Ca2RhAu in Amm2, no. 38 by ML-DFT (r2SCAN) → transverse speed of sound 1.93 km s⁻¹
SrAsCrO6 in P-31c, no. 163 by ML-DFT (r2SCAN) → transverse speed of sound 3.31 km s⁻¹
Sr2GaSbPdAu in Cmmm, no. 65 by ML-r2SCAN+rVV10 → transverse speed of sound 1.85 km s⁻¹
ScZrIn2 in P4/mmm, no. 123 by ML-DFT (r2SCAN) → transverse speed of sound 2.71 km s⁻¹
BZr2N3 in I4/mmm, no. 139 by ML-DFT (r2SCAN) → transverse speed of sound 5.10 km s⁻¹
Mg2SnSe4 in I-4, no. 82 by ML-DFT (r2SCAN) → transverse speed of sound 1.93 km s⁻¹
Cd3SeS2 in Immm, no. 71 by ML-DFT (r2SCAN) → transverse speed of sound 2.34 km s⁻¹
C10H14Br2ClO in P-1 by ML-r2SCAN+rVV10 → transverse speed of sound 1.67 km s⁻¹
YRh2FeSi in P4/nmm, no. 129 by ML-DFT (r2SCAN) → transverse speed of sound 2.80 km s⁻¹
LiU2W2I3Br4O6 in P1, no. 1 by ML-DFT (r2SCAN) → transverse speed of sound 1.52 km s⁻¹
MgAuZnGa2 in I-4m2, no. 119 by ML-DFT (r2SCAN) → transverse speed of sound 1.40 km s⁻¹
CaTiSb2 in R-3m, no. 166 by ML-r2SCAN+rVV10 → transverse speed of sound 2.43 km s⁻¹
Sr4CuAl3 in Pm, no. 6 by ML-DFT (r2SCAN) → transverse speed of sound 2.09 km s⁻¹
AlNbMoO7 in P21/c, no. 14 by ML-DFT (r2SCAN) → transverse speed of sound 3.60 km s⁻¹
ZrNb2Fe3 in P4/mmm by ML-DFT (r2SCAN) → transverse speed of sound 2.60 km s⁻¹
CaAgSb in P63/mmc, no. 194 by ML-r2SCAN+rVV10 → transverse speed of sound 2.12 km s⁻¹
EuSr2Ca2F10 in I4/mmm, no. 139 by ML-DFT (r2SCAN) → transverse speed of sound 2.92 km s⁻¹
Ni6SbSe2 in I4mm, no. 107 by ML-r2SCAN+rVV10 → transverse speed of sound 2.40 km s⁻¹
WSc2N6 in P6/mmm, no. 191 by ML-DFT (r2SCAN) → transverse speed of sound 4.15 km s⁻¹
Zr6C in C2/m, no. 12 by ML-DFT (r2SCAN) → transverse speed of sound 2.87 km s⁻¹
CaO2Ag3 in Cmcm, no. 63 by ML-DFT (r2SCAN) → transverse speed of sound 1.65 km s⁻¹
Cr4SnSe8 in R-3m, no. 166 by ML-DFT (r2SCAN) → transverse speed of sound 2.09 km s⁻¹
LiV2O5 in Pmn21, no. 31 by ML-r2SCAN+U → transverse speed of sound 3.04 km s⁻¹
La2AgV3 in Fmmm, no. 69 by ML-DFT (r2SCAN) → transverse speed of sound 1.71 km s⁻¹
LaGeSe2 in P4/mmm, no. 123 by ML-r2SCAN+rVV10 → transverse speed of sound 2.16 km s⁻¹
Co2AuGa3 in P4/mmm by ML-DFT (r2SCAN) → transverse speed of sound 1.95 km s⁻¹
Sc6Ni7Ge6SeN in P63/mmc by ML-DFT (r2SCAN) → transverse speed of sound 3.31 km s⁻¹
Cu2CdGeTe2S2 in P3m1, no. 156 by ML-r2SCAN+rVV10 → transverse speed of sound 1.98 km s⁻¹
SrSc2Sn2Rh in Fm-3m, no. 225 by ML-DFT (r2SCAN) → transverse speed of sound 2.25 km s⁻¹
Ti9Ge7 in P312, no. 149 by ML-DFT (r2SCAN) → transverse speed of sound 3.84 km s⁻¹
Sc2PdAl6 in Fm-3m, no. 225 by ML-DFT (r2SCAN) → transverse speed of sound 3.75 km s⁻¹
Lu3GeC in C2/c, no. 15 by ML-DFT (r2SCAN) → transverse speed of sound 2.47 km s⁻¹